Machine-learning estimates, not calculations

Q: What does estimated r2SCAN+rVV10 give for Cr (110) on a B-terminated YB<sub>2</sub> (0001) substrate (remark: this method has passed no lab check, and failed one on pairs that react)?
A: The separation work is 6.17 J m⁻².

Task: estimate the estimated r2SCAN+rVV10 result for P42/n Zr3Ge(100) on Fd-3m LaRu2(100).
Answer: ideal work of separation (W<sub>sep</sub>) 3.76 J m⁻²

Q: What does estimated r2SCAN+rVV10 give for C2/m Ta<sub>2</sub>Te<sub>3</sub> (20-1) grown on R-3m NaHoS<sub>2</sub> (0001) (remark: this method failed a lab check: work of separation)?
A: The ideal work of separation (W<sub>sep</sub>) is 0.29 J m⁻².

Q: What does estimated r2SCAN+rVV10 give for F-43m NiMnSb (110) grown on I4/mmm Na<sub>2</sub>HgO<sub>2</sub> (110) (remark: this method failed a lab check: work of separation)?
A: The ideal work of separation (W<sub>sep</sub>) is 1.73 J m⁻².

Q: What does estimated r2SCAN+rVV10 give for P4/mbm Nb<sub>3</sub>B<sub>2</sub> (110) grown on P4/mbm Mo<sub>3</sub>B<sub>2</sub> (100)?
A: The ideal work of separation (W<sub>sep</sub>) is 5.51 J m⁻².

Q: What does estimated r2SCAN+rVV10 give for P63/mmc PtSb(10-11) on P4/mmm TaRu(101)?
A: The ideal work of separation (W<sub>sep</sub>) is 3.13 J m⁻².

Task: estimate the estimated r2SCAN+rVV10 result for Pnma MoGe<sub>2</sub> (001) grown on Pa-3 MgTe<sub>2</sub> (110) (remark: this method failed a lab check: work of separation).
Answer: ideal work of separation (W<sub>sep</sub>) 1.62 J m⁻²

Task: estimate the estimated r2SCAN+rVV10 result for Fm-3m Pt (100) grown on Pnma SrTa<sub>2</sub>O<sub>6</sub> (100) (remark: this method failed a lab check: work of separation).
Answer: ideal work of separation (W<sub>sep</sub>) 1.1 J m⁻²

Q: What does estimated r2SCAN+rVV10 give for Fm-3m NbN (100) grown on Cmce P (010) (remark: this method failed a lab check: work of separation)?
A: The ideal work of separation (W<sub>sep</sub>) is 1.06 J m⁻².

Task: estimate the estimated r2SCAN+rVV10 result for Pm-3m MgPd (110) grown on P6<sub>3</sub>/mmc ZrNi<sub>3</sub> (10-11).
Answer: ideal work of separation (W<sub>sep</sub>) 3.28 J m⁻²

Q: What does estimated r2SCAN+rVV10 give for P6<sub>3</sub>/mmc Be (0001) grown on Fm-3m TiC (100)?
A: The ideal work of separation (W<sub>sep</sub>) is 2.55 J m⁻².

Q: What does estimated r2SCAN+rVV10 give for Im-3m W (110) grown on P2<sub>1</sub>/c As<sub>2</sub>Se<sub>3</sub> (010) (remark: this method failed a lab check: work of separation)?
A: The ideal work of separation (W<sub>sep</sub>) is 2.38 J m⁻².

Q: What does estimated r2SCAN+rVV10 give for rhombohedral NaInS2 (10-14) on orthorhombic LaCrO3 (001)?
A: The ideal work of separation (W<sub>sep</sub>) is 0.78 J m⁻².

Q: What does estimated r2SCAN+rVV10 give for Hf (0001) on a β-silicon nitride-type Si<sub>3</sub>N<sub>4</sub> (10−10) substrate (remark: this method failed its lab check)?
A: The separation work is 3.27 J m⁻².

Q: What does estimated r2SCAN+rVV10 give for Pmmn CuTe(001) on P-3m1 SrMg2Sb2(0001) (remark: this method failed a lab check: work of separation)?
A: The ideal work of separation (W<sub>sep</sub>) is 0.45 J m⁻².

Q: What does estimated r2SCAN+rVV10 give for P4/mbm V<sub>3</sub>B<sub>2</sub> (100) grown on Fm-3m CaF<sub>2</sub> (110) (remark: this method failed a lab check: work of separation)?
A: The ideal work of separation (W<sub>sep</sub>) is 1.56 J m⁻².